Formula  Space group  Functional  Remark  top zone-centre optical mode [cm-1]
triclinic CrNbO4  P-1  ML-HSEsol  without LO-TO splitting  857
Tl2GaSeBr6F2  P-1  ML-HSEsol  without LO-TO splitting  515
monoclinic BiLaO3  Pm  ML-r2SCAN+U  without LO-TO splitting  576
triclinic AsBaF7  P-1  ML-r2SCAN meta-GGA  without LO-TO splitting  714
triclinic BiO6TiW  P1  ML-r2SCAN+U  without LO-TO splitting  837
hexagonal GaO3Sc  P6_3cm  ML-r2SCAN meta-GGA  without LO-TO splitting  732
triclinic La2O13S2Te3Zn2  P1  ML-r2SCAN+U  without LO-TO splitting  1026
monoclinic Mn3O8Ti  Pm  ML-r2SCANh  without LO-TO splitting  801
monoclinic BeBi2Ga6S7Se4  C2/m  ML-r2SCAN+rVV10  without LO-TO splitting  510
triclinic S7Se3SnSr3Te2  P-1  ML-r2SCAN+rVV10  without LO-TO splitting  364
SrSi2S5  R-3c  ML-r2SCAN meta-GGA  without LO-TO splitting  629
monoclinic B6Ca2O18SrTe3  C2/m  ML-r2SCAN meta-GGA  without LO-TO splitting  1478